Machine-learning estimates, not calculations

Pm-3m ThRh3(111) on Cmcm CaSO4(010)
functional: ML-predicted r2SCAN+rVV10
remark: this method failed a lab check: work of separation
work of separation: 0.7 J/m²

hexagonal Mo2GaC(0001) grown on B2 TiTc(111)
functional: ML-predicted r2SCAN+rVV10
work of separation: 5.1 J/m²

Na(110)/Na2O(111) (antifluorite structure) stack
functional: ML-predicted r2SCAN+rVV10
remark: this method failed a lab check: a work of adhesion's change between two substrates
work of separation: 0.3 J/m²

hexagonal Pt2B(0001) grown on rock-salt ThSe(100)
functional: ML-predicted r2SCAN+rVV10
work of separation: 2.9 J/m²

orthorhombic Hf3AlN(001) grown on α-Pa(101)
functional: ML-predicted r2SCAN+rVV10
work of separation: 3.5 J/m²

Pm-3m ZrIr3(111) on Fm-3m KH(100)
functional: ML-predicted r2SCAN+rVV10
remark: this method failed a lab check: work of separation
work of separation: 1.2 J/m²

monoclinic Pt3Si(10-1) grown on cubic ScN(100)
functional: ML-predicted r2SCAN+rVV10
remark: this method failed a lab check: work of separation
work of separation: 2 J/m²

Im-3m Li(110) on Pm-3m HoRh(100)
functional: ML-predicted r2SCAN+rVV10
work of separation: 2.4 J/m²

tetragonal Nb5Se4(100) grown on cubic Ta3Al2C(100)
functional: ML-predicted r2SCAN+rVV10
work of separation: 1.8 J/m²

fcc Pd(111) grown on cubic LaSn3(111)
functional: ML-predicted r2SCAN+rVV10
work of separation: 3.2 J/m²

tetragonal Zr3Te(110) grown on orthorhombic YGe(010)
functional: ML-predicted r2SCAN+rVV10
work of separation: 2.8 J/m²

rhombohedral BaSnF6(01-12) grown on chalcopyrite AgAlTe2(103)
functional: ML-predicted r2SCAN+rVV10
work of separation: 0.5 J/m²

Im-3m Fe(110) on C2/m Pt3Si(11-1)
functional: ML-predicted r2SCAN+rVV10
work of separation: 4.3 J/m²

scheelite CaWO4(001) grown on cubic SrMnO3(100)
functional: ML-predicted r2SCAN+rVV10
work of separation: 1.7 J/m²

monoclinic Nb2Se(100) grown on β′-TaRu(101)
functional: ML-predicted r2SCAN+rVV10
work of separation: 2.9 J/m²

cubic HfN(100) grown on cubic AlAs(100)
functional: ML-predicted r2SCAN+rVV10
remark: this method failed a lab check: work of separation
work of separation: 1.7 J/m²

anti-ThCr2Si2-type La2BiO2(103) grown on cubic HfRu(111)
functional: ML-predicted r2SCAN+rVV10
work of separation: 2.3 J/m²

cubic ScPd3(110) grown on L12 ThRh3(100)
functional: ML-predicted r2SCAN+rVV10
work of separation: 4.2 J/m²

fcc Ag(110) grown on trigonal ThCu2P2(10-11)
functional: ML-predicted r2SCAN+rVV10
remark: this method failed a lab check: work of separation
work of separation: 1.3 J/m²

I4/mcm CuAl2(101) on F-43m YPtSb(110)
functional: ML-predicted r2SCAN+rVV10
remark: this method failed a lab check: work of separation
work of separation: 2 J/m²

orthorhombic YGe(111) grown on hexagonal Tb(10-11)
functional: ML-predicted r2SCAN+rVV10
work of separation: 2.1 J/m²

hexagonal Cd(0001) grown on rhombohedral NaYS2(10-14)
functional: ML-predicted r2SCAN+rVV10
remark: this method failed a lab check: work of separation
work of separation: 0.5 J/m²

I4/mmm MoSi2(110) on Cmcm ScGe(010)
functional: ML-predicted r2SCAN+rVV10
work of separation: 2.7 J/m²

cubic Co2MnGa(100) grown on tetragonal BaTe3(001)
functional: ML-predicted r2SCAN+rVV10
remark: this method failed a lab check: work of separation
work of separation: 2.3 J/m²

hexagonal Hf(0001) grown on cubic ZrRh3(100)
functional: ML-predicted r2SCAN+rVV10
work of separation: 6.1 J/m²

rhombohedral Bi2Te3(0001) grown on cubic MnSe(100)
functional: ML-predicted r2SCAN+rVV10
work of separation: 0.4 J/m²

C15 MgCu2(110) grown on cubic GeTe(100)
functional: ML-predicted r2SCAN+rVV10
remark: this method failed a lab check: work of separation
work of separation: 1.7 J/m²

cubic LaSn3(111) grown on hexagonal InGaO3(10-10)
functional: ML-predicted r2SCAN+rVV10
remark: this method failed a lab check: work of separation
work of separation: 1.3 J/m²

P42/mnm V8N(100) on P63/mcm Zr5Al3C(0001)
functional: ML-predicted r2SCAN+rVV10
work of separation: 4.1 J/m²

hexagonal TaSi2(10-10) grown on L12 NbIr3(100)
functional: ML-predicted r2SCAN+rVV10
work of separation: 5.1 J/m²

CuAu(101)/Zr-ended CaZrO3(010) (orthorhombic perovskite structure) stack
functional: ML-predicted r2SCAN+rVV10
remark: this method failed a lab check: a work of adhesion's change between two substrates
work of separation: 1.2 J/m²

trigonal Ta2C(0001) grown on cubic LaNi2(100)
functional: ML-predicted r2SCAN+rVV10
work of separation: 3.8 J/m²